Machine-learning estimates, not calculations

At the ML-predicted HSE06 level, arsenic replacing an oxygen atom next to a tantalum atom occupying a hafnium site in HfO2 (space group Pca21) (remark: shallow levels aren't counted) shows a transition level below conduction band (-3/-4) of 0.6 eV.
According to ML-predicted HSE06, one Mo atom in place of a host C atom in the first coordination shell of substitutional Cl on the C site in 4H-SiC (remark: shallow levels aren't counted) has a E_C − ε(+3/+2) of 1.46 eV.
At the ML-predicted HSE06 level, the first-neighbour pair formed by Zr occupying one Si site and the As-on-O substitution in α-quartz SiO2 (space group P3221) (remark: shallow levels aren't counted) shows a +4/+3 transition level relative to the CBM (downward) of 7.03 eV.